## gallium protactinium nitride (GaPa3N6) (#36)
ML-r²SCAN results
m_h: 1.44 m_0

## KCa3MnCuGeO9 (#18)
ML-r2SCAN+U results
m_h: 3.9 m_0

## Cs3Zn2P7O21 (#2)
ML-r²SCAN results
m_h: 19.9 m_0

## Ba(NH3)2(AlH4)2 (#30)
ML-r2SCAN+rVV10 results
m_h: 2.08 m_0

## C12H23PSe (#2)
ML-r2SCAN+rVV10 results
m_h: 10.1 m_0

## CaSnGeTe3 (P-31m)
an ML model of a calculation of effective masses (r2SCAN on HSE06+D3's structure, without spin-orbit coupling) results
avg. m_h*: 0.282 m_0

## Cs3RbAg2Sb2 (Pm)
ML-r2SCAN+rVV10 results
m_h: 2.83 m_0

## K2PtS6O21 (#147)
ML-r²SCAN results
m_h: 17.3 m_0

## GeSb2Se7 (P21/c)
ML-r2SCAN+rVV10 results
m_h: 1.89 m_0

## Ca2TaTi3Mn4O14 (P21/c)
ML-r2SCAN+U results
m_h: 8.2 m_0

## AgIn(CO3)2 (P63/m)
ML-r2SCAN+rVV10 results
m_h: 7.6 m_0

## CuSiO3·H2O (#148)
ML-r²SCAN results
m_h: 12.2 m_0

## Y(HTeO3)(TeO3) (Pca21)
ML-r2SCAN+rVV10 results
m_h: 2.94 m_0

## C8F6BrN3O2 (P-1)
ML-r2SCAN+rVV10 results
m_h: 6.4 m_0

## potassium tungsten fluoride (K2WF6) (#164)
ML-r²SCAN results
m_h: 16.4 m_0

## francium cesium thorium selenide (Fr6Cs4Th5Se15) (#57)
ML-r2SCAN+rVV10 results
m_h: 1.80 m_0

## BaAg2Se2 (I41/amd)
ML-r2SCAN+rVV10 results
m_h: 0.93 m_0

## CsK2NaPb2O6 (Cc)
ML-r²SCAN results
m_h: 9.1 m_0

## sodium holmium gallium selenide (NaHoGa2Se7) (#160)
ML-r²SCAN results
m_h: 1.15 m_0

## LaNi(SO4)(OH)3 (#62)
ML-r2SCAN+U results
m_h: 7.6 m_0

## NaLiCeS3 (Cm)
ML-r2SCAN+rVV10 results
m_h: 2.66 m_0

## C12H8Se4 (#2)
ML-r2SCAN+rVV10 results
m_h: 2.85 m_0

## KNp3O9 (P1)
ML-r2SCAN+U results
m_h: 13.8 m_0

## Zn3(ScO3)2 (#58)
ML-r2SCAN+rVV10, averaged at 300 K results
avg. m_h*: 1.83 m_0

## lanthanum oxide hydroxide (#11)
ML-r²SCAN results
m_h: 1.80 m_0

## lutetium copper erbium oxide (Lu2CuEr4O10) (#14)
ML-r²SCAN results
m_h: 11.1 m_0

## C4H8ClNO2S (#14)
ML-r2SCAN+rVV10 results
m_h: 8.6 m_0

## cesium rubidium bromide (CsRb2Br3) (#164)
ML-r2SCAN+rVV10 results
m_h: 4.1 m_0

## BaBi2F12 (P1)
ML-r2SCAN+rVV10 results
m_h: 24.3 m_0

## barium indium arsenide (Ba3In2As4) (#15)
ML-r2SCAN+rVV10 results
m_h: 0.39 m_0

## Mg2FeAgF8 (I41md)
ML-r2SCAN+U results
m_h: 10.4 m_0

## LaSi3N5 (#19)
ML-r²SCAN results
m_h: 2.95 m_0